Surrogate-model predictions

wurtzite AlN (P63mc), Si on Al's site next to Te on N's site by ML-predicted HSE06 (remark: shallow levels aren't counted) → transition level ε(+1/0) measured from the VBM 4.31 eV
cubic BAs (F-43m), Y on B's site next to a vacancy of B by ML-predicted HSE06 (remark: shallow levels aren't counted) → transition level ε(-1/-2) measured from the VBM 1.31 eV
alpha-quartz SiO$_2$, pair made of O-site F and interstitial Na by ML-estimated HSE06 (remark: shallow levels aren't counted) → transition level ε(+2/0) measured from the VBM 3.79 eV
ordered Hf$_{0.5}$Zr$_{0.5}$O$_2$ (#7), pair made of Zr-site Ag and Zr-site La, modeled as an ordered alloy by ML-predicted HSE06 (remark: shallow levels aren't counted) → transition level ε(-1/-2) measured from the VBM 1.21 eV
ZrSiO$_4$ (#141), pair made of O-site I and Zr-site La by ML-predicted HSE06 (remark: shallow levels aren't counted) → transition level ε(0/-2) measured from the VBM 5.73 eV
4H-SiC (P63mc), Al on Si's site next to Ca on Si's site by ML-HSE06 (remark: shallow levels aren't counted) → transition level ε(0/-1) measured from the VBM 0.74 eV
monoclinic ZrO$_2$, pair made of Zr-site La and interstitial N by ML-estimated HSE06 (remark: shallow levels aren't counted) → transition level ε(0/-2) measured from the VBM 2.8 eV
CuAu-type In$_{0.5}$Ga$_{0.5}$As, pair made of In-site Hf and a vacancy on the In sublattice, modeled as an ordered alloy by ML-HSE06 (remark: shallow levels aren't counted) → transition level ε(-1/-2) measured from the VBM 0.56 eV
cubic Y$_2$O$_3$ (#206), pair made of O-site C and Y-site Zn by ML-HSE06 (remark: shallow levels aren't counted) → transition level ε(-2/-3) measured from the VBM 4.39 eV
alpha-Al2O3 (R-3c), Fe on Al's site next to interstitial Na by ML-HSE06 (remark: shallow levels aren't counted) → transition level ε(0/-1) measured from the VBM 6.79 eV
monoclinic HfO$_2$, pair made of O-site Br and Hf-site Mg by estimated HSE06 (remark: shallow levels aren't counted) → transition level ε(+1/-1) measured from the VBM 1.48 eV
A-type La$_2$O$_3$, pair made of La-site Sr and La-site W by ML-predicted HSE06 (remark: shallow levels aren't counted) → transition level ε(0/-1) measured from the VBM 4.36 eV
Si2N2O (Cmc21), W on Si's site next to interstitial Be by ML-predicted HSE06 (remark: shallow levels aren't counted) → transition level ε(+2/+1) measured from the VBM 3.12 eV
beta-Ga$_2$O$_3$ (#12), pair made of Ga-site Mo and Ga-site P by surrogate HSE06 (remark: shallow levels aren't counted) → transition level ε(+4/+3) measured from the VBM 1.46 eV
cubic Sc2O3 (Ia-3), Li on Sc's site next to interstitial H by ML-estimated HSE06 (remark: shallow levels aren't counted) → transition level ε(+1/0) measured from the VBM 0.89 eV
c-BN, pair made of B-site Si and interstitial Mn by surrogate HSE06 (remark: shallow levels aren't counted) → transition level ε(+2/+1) measured from the VBM 3.07 eV
bixbyite In$_2$O$_3$, pair made of In-site Al and In-site Mn by estimated HSE06 (remark: shallow levels aren't counted) → transition level ε(+2/+1) measured from the VBM 0.56 eV
diamond-cubic Ge (#227), pair made of Ga on a lattice site and Zn on a lattice site by surrogate HSE06 (remark: shallow levels aren't counted) → transition level ε(-1/-2) measured from the VBM 0.27 eV
2H-WS$_2$, pair made of W-site Ag and S-site Cl by surrogate HSE06 (remark: shallow levels aren't counted) → transition level ε(0/-1) measured from the VBM 0.41 eV
α-quartz GeO2 (P3121), Zr on Ge's site next to a vacancy of Ge by estimated HSE06 (remark: shallow levels aren't counted) → transition level ε(+1/0) measured from the VBM 1.1 eV
ZB InP, pair made of In-site Cu and In-site Re by ML-estimated HSE06 (remark: shallow levels aren't counted) → transition level ε(+1/0) measured from the VBM 0.07 eV
zincblende CdTe (#216), pair made of Te-site F and interstitial H by estimated HSE06 (remark: shallow levels aren't counted) → transition level ε(+2/0) measured from the VBM 0.84 eV
α-GaN, pair made of Ga-site Y and interstitial Ni by surrogate HSE06 (remark: shallow levels aren't counted) → transition level ε(+2/+1) measured from the VBM 0.85 eV
rutile TiO$_2$, pair made of Ti-site La and interstitial Be by ML-HSE06 (remark: shallow levels aren't counted) → transition level ε(+1/0) measured from the VBM 3.1 eV